Surrogate-model predictions

a film of TaP(001) on HfSe2(0001) was studied in ML-predicted r2SCAN+rVV10 (remark: this method failed a lab check: work of separation), where its work of separation equals 2.02 J/m². a film of NdS(100) on Nb2C(011) was studied in ML-predicted r2SCAN+rVV10, where its work of separation equals 1.73 J/m². a film of Al(100) on NiO(100) was studied in ML-predicted r2SCAN+rVV10 (remark: this method failed a lab check: work of separation), where its work of separation equals 1.23 J/m². Pmmn Cu3Sn(001) on I-42d CuInS2(103) was studied in ML-predicted r2SCAN+rVV10 (remark: this method failed a lab check: work of separation), where its work of separation equals 1.21 J/m². Within ML-predicted r2SCAN+rVV10, a film of Fe3Al2Si4(010) on CdP2(100) (remark: this method failed a lab check: work of separation) is found to have a work of separation of 1.34 J/m². Fd-3m NdPt2(110) on Pnma CaSnO3(100) was studied in ML-predicted r2SCAN+rVV10 (remark: this method failed a lab check: work of separation), where its work of separation equals 2.47 J/m². a film of Si2N2O(100) on Bi2O2Te(112) was studied in ML-predicted r2SCAN+rVV10, where its work of separation equals 1.66 J/m². Within ML-predicted r2SCAN+rVV10, a film of Ta2AlC(0001) on Ga4GeO8(20-1) (remark: this method failed a lab check: work of separation) is found to have a work of separation of 2.75 J/m². Within ML-predicted r2SCAN+rVV10, a film of ErSb(100) on Sb2Te(0001) is found to have a work of separation of 0.53 J/m². Within ML-predicted r2SCAN+rVV10, P-6m2 NbN(10-10) on Fm-3m Ir2P(110) is found to have a work of separation of 2.2 J/m². a film of Cu2S(102) on RbHoO2(10-14) was studied in ML-predicted r2SCAN+rVV10, where its work of separation equals 0.77 J/m². Within ML-predicted r2SCAN+rVV10, a film of Ta3B2(110) on MgAl2C2(0001) (remark: this method failed a lab check: work of separation) is found to have a work of separation of 3.11 J/m². a film of Bi(0001) on BeSiN2(100) was studied in ML-predicted r2SCAN+rVV10 (remark: this method failed a lab check: work of separation), where its work of separation equals 0.7 J/m². Fm-3m Ca(111) on P-31c Ti6O(10-10) was studied in ML-predicted r2SCAN+rVV10, where its work of separation equals 1.9 J/m². a film of β-W(100) on La2O2S(0001) was studied in ML-predicted r2SCAN+rVV10 (remark: this method failed a lab check: work of separation), where its work of separation equals 2.02 J/m². a film of VN(100) on PtCoO2(11-20) was studied in ML-predicted r2SCAN+rVV10, where its work of separation equals 2.36 J/m². Within ML-predicted r2SCAN+rVV10, a film of Mo(100) on MoP(10-10) is found to have a work of separation of 5.19 J/m². Fm-3m TbTe(100) on Pm-3m FeRh(110) was studied in ML-predicted r2SCAN+rVV10, where its work of separation equals 2.03 J/m². a film of V5Si3(110) on InI(001) was studied in ML-predicted r2SCAN+rVV10 (remark: this method failed a lab check: work of separation), where its work of separation equals 1.62 J/m². a film of NaTmS2(10-14) on In4Se3(100) was studied in ML-predicted r2SCAN+rVV10, where its work of separation equals 0.87 J/m². a film of Al2TiO5(010) on MgBe2N2(10-11) was studied in ML-predicted r2SCAN+rVV10, where its work of separation equals 0.86 J/m². Within ML-predicted r2SCAN+rVV10, a film of Ir(100) on KErS2(10-14) (remark: this method failed a lab check: work of separation) is found to have a work of separation of 1.65 J/m². a film of TiGa3(001) on Ti2InN(0001) was studied in ML-predicted r2SCAN+rVV10, where its work of separation equals 4.31 J/m². a film of Ta5N6(0001) on InBr(010) was studied in ML-predicted r2SCAN+rVV10 (remark: this method failed a lab check: work of separation), where its work of separation equals 1.49 J/m².